{"compound": "tetragonal SrMg6MnO8", "space_group": "P4/mmm", "method": "ML-r²SCAN+U", "m* of holes parallel to the (001) plane [m_e]": 2.75}
{"compound": "tetragonal Rb2MgCO4", "space_group": "I-42m", "method": "ML-r²SCAN+rVV10", "m* of holes parallel to the (001) plane [m_e]": 4.7}
{"compound": "trigonal Li2PbBr6", "space_group": "P-31m", "method": "ML-r²SCAN+U+rVV10", "m* of holes parallel to the (001) plane [m_e]": 2.90}
{"compound": "Rb6SrS4", "space_group": "P63mc", "method": "ML-r²SCAN+rVV10", "m* of holes parallel to the (001) plane [m_e]": 7.0}
{"compound": "trigonal KNaIrBr6", "space_group": "P-31c", "method": "ML-r²SCAN+rVV10", "m* of holes parallel to the (001) plane [m_e]": 6.9}
{"compound": "trigonal RbNaCa2In2Cl12", "space_group": "P-31c", "method": "ML-r²SCAN+rVV10", "m* of holes parallel to the (001) plane [m_e]": 18.6}
{"compound": "tetragonal AgBe2AlS4", "space_group": "I-42m", "method": "ML-DFT-r2SCAN", "m* of holes parallel to the (001) plane [m_e]": 1.13}
{"compound": "hexagonal FrKCaH4", "space_group": "P63mc", "method": "ML-DFT-r2SCAN", "m* of holes parallel to the (001) plane [m_e]": 2.89}
{"compound": "rhombohedral KLi2(BH4)3", "space_group": "R3", "method": "ML-DFT-r2SCAN", "m* of holes parallel to the (001) plane [m_e]": 6.8}
{"compound": "tetragonal Ca2TeF2", "space_group": "I4/mmm", "method": "ML-DFT-r2SCAN", "m* of holes parallel to the (001) plane [m_e]": 0.39}
{"compound": "MgSe", "space_group": "P3221", "method": "ML-r²SCAN+rVV10", "m* of holes parallel to the (001) plane [m_e]": 2.85}
{"compound": "tetragonal WScTeO6", "space_group": "P42nm", "method": "ML-r²SCAN+U", "m* of holes parallel to the (001) plane [m_e]": 2.82}
{"compound": "tetragonal Li2CuCeSe4", "space_group": "I-4", "method": "ML-r²SCAN+rVV10", "m* of holes parallel to the (001) plane [m_e]": 1.48}
{"compound": "trigonal InMgZrF6", "space_group": "P-31c", "method": "ML-DFT-r2SCAN", "m* of holes parallel to the (001) plane [m_e]": 3.5}
{"compound": "rhombohedral BaCN", "space_group": "R3m", "method": "ML-DFT-r2SCAN", "m* of holes parallel to the (001) plane [m_e]": 2.21}
{"compound": "CsSn", "space_group": "I41/acd", "method": "ML-DFT-r2SCAN", "m* of holes parallel to the (001) plane [m_e]": 0.85}